Machine-learning estimates for real and hypothetical materials:

ML-r2SCAN+rVV10 predicts that NaGdSe2 in R-3m, no. 166 (at a temperature of 300 K) has a percentage of lattice thermal conductivity from wave-like tunnelling of 2.

ML-r2SCAN+rVV10 gives CaBr2 in Pnnm a highest LO phonon frequency at Γ of 258 cm^-1.

ML-r²SCAN predicts that CuSnSeF in P4/nmm, no. 129 has an estimated smallest valence-to-conduction band separation at the same k-point of 1.2 eV.

ML-r²SCAN gives Ca3LaGa8Ag4 in P1, no. 1 a maximum plasma frequency of 4.0 eV.